Sc2Pd2Zn [Immm, no. 71]; ML-r²SCAN; elastic constant C66 48.7 GPa
Ca2Rh4Mg3Ge [R-3m, no. 166]; ML-r²SCAN; Fermi-level density of states g(EF) in the presence of SOC 0.395 per eV per atom
Cs7CuNiRh2 [I4mm, no. 107]; ML-r²SCAN; ρλ product along the best axis 48.8 ×10⁻¹⁶ Ω m²
Zn7In10 [R-3m]; ML-r²SCAN; fraction of daylight transmitted by a 10-nm-thick film 12.9 %